| formula | space group | system | functional | formation energy of a pair of neighbouring anti-site defects [eV] |
|---|---|---|---|---|
| MgRh4O8 (magnesium rhodium oxide) | #166 | pair of Mg_Rh and Rh_Mg antisite defects, charge: 0 | ML-r2SCAN+U | 0.32 |
| AlIn2SnSb6As | I-4m2 | Al and In on each other's sites, charge: 0 | ML-r2SCAN+rVV10 | -0.08 |
| barium sulphate | #63 | pair of O_Ba and Ba_O antisite defects, charge: 0 | ML-r2SCAN+rVV10 | 8.01 |
| C13H15NO4 | #2 | pair of C_N and N_C antisite defects, charge: 0 | ML-r2SCAN meta-GGA | 1.11 |